Estimates, from a fitted model

For each compound: ML-estimated band gap E_g [eV]; ML-estimated bulk modulus [GPa]; ML-estimated thermal conductivity [W/(m K)]; ML-estimated ΔH_f [eV per atom]; ML-estimated zero-frequency dielectric constant
triclinic BiZnPO5 (space group P-1, triclinic) | 3.66 72 1.6 -2.0 16.2
NaEuSiO4 | 3.53 99 4.5 -3.1 10.7
Fe3GaO6 | 2.22 211 8 -1.8 18.6
Ba0.97ZrSi0.03S3 | 1.81 74 1.4 -2.1 70
cubic Si0.61Ge0.39 (space group Fd-3m, cubic) | 1.01 88 79 -0.05 12.7
Li0.07Na0.93I | 5.65 16.6 1.0 -1.5 7.7
Sb(LiTe)3 | 1.33 18.5 0.76 -0.74 16.0
monoclinic FeNS (space group P21/c, monoclinic) | 0.94 154 23 -0.23 18.4
P11Pt3 | 0.49 165 27 -0.58 16.2
rhombohedral Co2Sb2Te4S (space group R-3m, rhombohedral) | 0.35 48.7 1.0 -0.22 54
LaBr0.9N0.1O | 4.79 57 2.3 -3.3 14.7
MgGeO2 | 3.38 74 5.8 -2.2 9.4
Rb2Cd5P4 | 1.12 38.5 2.0 -0.37 16.1
MoSe1.7Te0.3 | 1.45 47.6 15 -0.69 14.7
vanadium(V) sulfide (V2S5) | 0.79 40.8 3.5 -0.8 10.3
PTe6ClF6 | 2.16 18.0 0.71 -1.3 14.0
PH9AuI3O3 | 2.07 11.0 1.1 -0.63 5.7
K3BaMnC3 | 1.55 23.5 2.1 0.04 10.6
KBr0.9I0.1 | 6.68 14.9 2.2 -2.0 4.85
NdZnAs0.98P0.02O | 1.87 85 3.1 -2.0 22.9
Ca2Ga2O5 | 4.88 142 4.4 -2.8 12.2
Sn2SbS1.52Se0.48I3 | 1.55 20.6 0.46 -0.39 34.6
Rb2Cd3Cl8 | 4.87 18.5 0.76 -1.7 8.3
CuGa0.7In0.3Se2 | 1.40 63 3.3 -0.55 11.1